Learned estimates of DFT results for real and hypothetical materials:

With ML-HSE06 hybrid DFT, we obtain for Mg2ScAl9Sn2O21 (Ama2) an estimated band-gap energy of 5.15 eV. With ML-HSE06 hybrid DFT, we obtain for BaMo4O12 (Im-3m) an estimated band-gap energy of 0.00 eV.